Predictions of a model fitted to DFT for real and hypothetical materials (not simulated directly):

crystal  space group  case  theory  result
CaCdSiS4  Ama2  (010) surface  ML-r2SCAN+rVV10  surface energy 0.5 J/m^2
In4Sn3O12 (100)/Cu3TaTe4 (110) stack  -  -  ML-r2SCAN+rVV10 with HSE06 band edges  hole barrier from In4Sn3O12 into Cu3TaTe4 -2.7 eV